Learned estimates of DFT results for materials that may not exist (not first-principles results):

With ML-r²SCAN+rVV10 with HSE06 band edges, we obtain for cubic Pt(100)/orthorhombic Cd2GeAs4(001) (remark: this method failed a lab check) a barrier height ΦBn of 0.64 eV.

Calculations on hexagonal LaGa2(10-12)/monoclinic B4C(010) with ML-r²SCAN+rVV10 with HSE06 band edges (remark: this method failed a lab check) yield a barrier height ΦBn of 2.10 eV.

With ML-r²SCAN+rVV10 with HSE06 band edges, we obtain for Im-3m W(100) on R-3m Ba3As2O8(01-12) (remark: this method failed a lab check) a barrier height ΦBn of 1.57 eV.

With ML-r²SCAN+rVV10 with HSE06 band edges, we obtain for cubic Ag(110)/monoclinic Lu2Si2O7(110) (remark: this method failed a lab check) a barrier height ΦBn of 2.31 eV.

Calculations on I4/mmm SrGa4(101) on I4/mmm SnF4(001) with ML-r²SCAN+rVV10 with HSE06 band edges (remark: this method failed a lab check) yield a barrier height ΦBn of -0.01 eV.

Calculations on P63/mmc Ti2AlC(0001) on F-43m ZnSe(100) with ML-r²SCAN+rVV10 with HSE06 band edges (remark: this method failed a lab check) yield a barrier height ΦBn of 0.91 eV.

With ML-r²SCAN+rVV10 with HSE06 band edges, we obtain for tetragonal MoSi2(001)/cubic CaO(100), lattice match 2 (remark: this method failed a lab check) a barrier height ΦBn of 2.23 eV.

Calculations on Pnnm CuSe2(010) on Pnnm OsAs2(010) with ML-r²SCAN+rVV10 with HSE06 band edges (remark: this method failed a lab check) yield a barrier height ΦBn of 0.25 eV.